Predictions of a model fitted to DFT for known or invented materials:

[ML-DFT-r2SCAN] CaMgIn4S8 (R3m): longitudinal wave speed cL = 4.7 km s⁻¹